Surrogate-model predictions

Rb2O(111) (Fm-3m) with a Bi2Ir2O7(111) (Fd-3m) overlayer | ML-r2SCAN+rVV10 (remark: this method failed a lab check: work of separation) | separation work: 0.81 J m-2
Al(110) (Fm-3m) with a HoMg(100) (Pm-3m) overlayer | ML-r2SCAN+rVV10 | separation work: 2.5 J m-2